Task: estimate the ML-r2SCAN result for BaSr3Ir24Pd3Au (P4mm).
Answer: C33 206 GPa

Task: estimate the ML-r2SCAN result for SrCu2WN4 (Pbca).
Answer: bandgap calculated with spin–orbit coupling (SOC) 0.98 eV